Machine-learning estimates, not calculations

{"formula": "Pm3̄m LaPd₃(111)/I4/mcm Ta₅Ge₃(110)", "xc": "estimated r2SCAN+rVV10", "W_sep [J/m²]": 3.14}
{"formula": "Fd-3m LaRh2(111) on R-3m MgB9N(0001)", "xc": "estimated r2SCAN+rVV10", "remark": "this method failed a lab check: work of separation", "W_sep [J/m²]": 3.13}
{"formula": "R3̄c aluminum fluoride (101̄1)/Fm3̄m potassium telluride (111)", "xc": "estimated r2SCAN+rVV10", "W_sep [J/m²]": 0.34}
{"formula": "interface between CuZn(110) and tugarinovite-type tungsten dioxide (111)", "xc": "estimated r2SCAN+rVV10", "remark": "this method has passed no lab check, and failed one on pairs that react", "W_sep [J/m²]": 1.49}